ZrFeNiSi (space group F-43m), neutral Ni vacancy
functional: ML-DFT-r2SCAN
total magnetic moment difference (cell with one vacancy minus perfect cell): -0.447 μ_B

Mg4HfPd5 (space group No. 123)
functional: ML-DFT-r2SCAN
elastic tensor component C11: 123 GPa

Ti4AlC3 (space group No. 194)
functional: ML-DFT-r2SCAN
ε″ (interband, 3 eV): 15.2

junction between InAs0.3125P0.6875 and AlAs0.4375Sb0.5625, strained to InSb (001)
functional: ML-HSE06+SOC
predicted bandgap of the first layer: 0.157 eV